Estimates for ideal, clean interfaces

| crystal | theory | remark | work of separation [J m-2] |
|---|---|---|---|
| Fd-3m SrPd2(110) on Fd-3m La2Zr2O7(110) | estimated r2SCAN+rVV10 | this method failed a lab check: work of separation | 1.12 |